Estimated by a model fitted to DFT

surrogate r2SCAN+rVV10 gives Pm-3m NiAl(111) on Pnma GeS(001) (remark: this method failed a lab check: work of separation) a work of interfacial separation of 1.7 J/m2.

surrogate r2SCAN+rVV10 gives ScAl3(100) [Pm-3m] on top of TiCoSb(110) [F-43m] (remark: this method failed a lab check: work of separation) a work of interfacial separation of 2.6 J/m2.

surrogate r2SCAN+rVV10 predicts that Pm-3m Sc3InN(100) on Pm-3m YbIn(110) has a work of interfacial separation of 1.9 J/m2.

surrogate r2SCAN+rVV10 gives MgCl2(0001) [P-3m1] on top of BaSnF6(11-20) [R-3] a work of interfacial separation of 0.2 J/m2.

surrogate r2SCAN+rVV10 predicts that Ni3Sn4(100) [C2/m] on top of PdTe2(0001) [P-3m1] has a work of interfacial separation of 1.7 J/m2.

surrogate r2SCAN+rVV10 gives MgAl2Se4(0001) [R-3m] on top of BeS(110) [F-43m] a work of interfacial separation of 0.2 J/m2.

surrogate r2SCAN+rVV10 predicts that W2C(111) [Pbcn] on top of TaMoN(001) [P4/nmm] has a work of interfacial separation of 3 J/m2.

surrogate r2SCAN+rVV10 predicts that Ni3Se2(01-12) [R32] on top of TmAu(110) [Pm-3m] has a work of interfacial separation of 2.2 J/m2.

surrogate r2SCAN+rVV10 gives Ti2C(111) [Fd-3m] on top of Pb3O4(110) [Pbam] (remark: this method failed a lab check: work of separation) a work of interfacial separation of 5.4 J/m2.

surrogate r2SCAN+rVV10 gives Rb2Se(110) [Fm-3m] on top of Sr2Nb2O7(010) [Cmc21] a work of interfacial separation of 0.7 J/m2.

surrogate r2SCAN+rVV10 predicts that Cd(0001) [P63/mmc] on top of Ge(111) [Fd-3m] (remark: this method failed a lab check: work of separation) has a work of interfacial separation of 1.4 J/m2.

surrogate r2SCAN+rVV10 predicts that Fm-3m LuS(100) on Pm-3m TmAu(110) has a work of interfacial separation of 1.6 J/m2.

surrogate r2SCAN+rVV10 gives Pm-3m RuAl(111) on Cmcm FeAl6(001) a work of interfacial separation of 5.4 J/m2.

surrogate r2SCAN+rVV10 predicts that YMg(110) [Pm-3m] on top of Zn(0001) [P63/mmc] has a work of interfacial separation of 2 J/m2.

surrogate r2SCAN+rVV10 gives VP(10-10) [P63/mmc] on top of CrO2(100) [P42/mnm] a work of interfacial separation of 1.7 J/m2.

surrogate r2SCAN+rVV10 gives Nb3Si2(100) [P4/mbm] on top of Ho(10-10) [P63/mmc] a work of interfacial separation of 3.4 J/m2.